Machine-learning estimates (not calculations):

ML-r²SCAN run on Cs8Fe2Ru2O13 (space group P-1) finished: ε_s = 10.6
ML-r²SCAN run on PbZrO4 (space group P2/c) finished: ε_s = 22.1